Rough figures, taken from calculations and perturbed at random

Formula	Space group	Case	Theory	Remark	Result
2H-WSe2	P63/mmc	N on Se's site next to a vacancy of W	approximate HSE06	-	pairing energy for N_Se′ + V_W′ -> (N_Se–V_W)′′ (positive means attraction) -0.65 eV
m-ZrO2	-	chlorine–niobium defect pair (ClO–NbZr)	approximate HSE06	-	pairing energy for Cl_O^• + Nb_Zr^• -> (Cl_O–Nb_Zr)^•• (positive means attraction) -0.27 eV
4H-SiC	P63mc	interstitial O next to interstitial O	approximate HSE06	-	pairing energy for neutral pair from neutral constituents (positive means attraction) 1.19 eV
monoclinic ordered Hf0.5Zr0.5O2	Pc, #7	tungsten–vacancy defect pair (WHf–VO), modeled as an ordered alloy	approximate HSE06	-	pairing energy for W_Hf′′ + V_O^× -> (W_Hf–V_O)′′ (positive means attraction) 1.29 eV
ZnO	-	silver–lithium defect pair (AgZn–LiZn)	approximate HSE06	Li_Zn probably holds its hole too weakly here	pairing energy for Ag_Zn′ + Li_Zn′ -> (Ag_Zn–Li_Zn)′′ (positive means attraction) -0.67 eV
wurtzite BeO	P63mc, #186	lithium–vacancy defect pair (LiBe–VO)	approximate HSE06	Li_Be–v_O(-3) is lower with its parts further apart	pairing energy for Li_Be′ + V_O′′ -> (Li_Be–V_O)′′′ (positive means attraction) -0.73 eV
wurtzite AlN	P63mc	O on N's site next to a vacancy of N	approximate HSE06	-	pairing energy for O_N^× + V_N′ -> (O_N–V_N)′ (positive means attraction) 2.14 eV
InGaZnO4	P2/m	F on O's site next to interstitial H, an ordered alloy	approximate HSE06	-	pairing energy for neutral pair from neutral constituents (positive means attraction) -0.12 eV